| compound | symmetry | case | functional | remark | result |
|---|---|---|---|---|---|
| PbTiO3/BiGaO3 interface, pseudomorphic on NdGaO3(001) | - | - | an ML model of a dielectric-dependent hybrid + SOC | this method failed a lab check | hole barrier from the first layer into the second 0.26 eV |
| Ta2Ge | I4/mcm | neutral Ta vacancy, Ta-rich | ML-r²SCAN | - | defect formation energy 2.19 eV |